crystal  space group  system  functional  remark  result
calcium pyroniobate (Ca₂Nb₂O₇)  C2/m  at a temperature of 300 K  ML-DFT (r2SCAN)  -  monoisotopic lattice thermal conductivity 5 W m-1 K-1
ZnTe (110) covered by tetragonal HfO₂ (101)  -  -  ML-r²SCAN+rVV10 with HSE06 band edges  -  valence band offset of HfO₂ with respect to ZnTe -3.2 eV
YMg (100) contact on AgYTe₂ (101)  -  -  ML-r²SCAN+rVV10 with HSE06 band edges  this method failed a lab check  Φ_Bn 0.3 eV
mercury iron iridium oxide (HgFeIrO₅)  P1̄  -  ML-r²SCAN+U  -  estimated VBM–CBM gap 0.1 eV
La₃Ga₂BO₉  P2₁  -  ML-r²SCAN, with HSE06's ε∞  -  static ε_r 17
manganese titanium sulfide (MnTi₆S₁₂)  C2/m  (1 0 0)-oriented surface  ML-r²SCAN+rVV10  -  work function 4.7 eV
Rb₂C₁₀Te₃  P2/m  -  ML-DFT (r2SCAN)  -  ω_p 3.1 eV
ErO₄Al₉Si₆  P4₂/nmc  -  ML-DFT (r2SCAN)  -  ω_p 2.0 eV